All values below are estimates from a machine-learned model of what the named method would give, not calculations or measurements. Some random noise has been added.

The estimated HSE06 number for the binding energy E_b (> 0 is attractive) for neutral defects of a Cu-on-Ge substitution neighboring an interstitial Nb atom in zinc-blende Si₀.₅Ge₀.₅ (F4̄3m, alloy with ordered site occupancy) is about 2.0 eV.
For the E_b for neutral defects (positive = bound) of the calcium–bromine complex (Ca_Ge–Br_Ge) in zincblende SiGe (modeled as an ordered alloy), estimated HSE06 yields 2.0 eV.
Within the estimated HSE06 approximation, the association energy (energy released on pairing) for neutral pair from neutral constituents for Nb on Si's site next to interstitial Cr in zinc-blende SiGe (F-43m, an ordered alloy) takes the value about 1.6 eV.
This section concerns a complex of Ni on the Ge site and Au on the Ge site in zincblende Si$_{0.5}$Ge$_{0.5}$ (long-range-ordered alloy), whose binding energy (positive if they attract) (between neutral defects) in estimated HSE06 is 0.5 eV.
The estimated HSE06 number for the interstitial-to-cluster binding energy of the defect in diamond-cubic germanium (Fd-3m) made by adding interstitial tantalum to the dopant-decorated vacancy As3V (remark: all defects neutral) is 2.56 eV.
The estimated HSE06 value of the sequential binding energy (energy with which the preformed neutral cluster holds one further neutral interstitial) for an extra oxygen atom between lattice sites trapped by a vacant site bordered by three As in substitutional positions in diamond-cubic Ge (Fd-3m, No. 227) is 0.6 eV.
For the Mo_i defect trapped by the vacancy-dopant cluster Ge4V in diamond cubic Si (Fd-3m), we find the estimated HSE06 neutral-interstitial binding energy to be about 2.4 eV.
For the pairing energy (neutral defects, positive if bound) for a complex of a substitutional Ga dopant and a substitutional Ru dopant in diamond cubic silicon, the estimated HSE06 value is 0.42 eV.
Going by estimated HSE06, the E_bind (neutral defects, energy cost of separating the pair) for substitutional Ca next to an interstitial H atom (Ca_Ge–H_i) in diamond-cubic Ge (Fd-3m, #227) should be 2.1 eV.
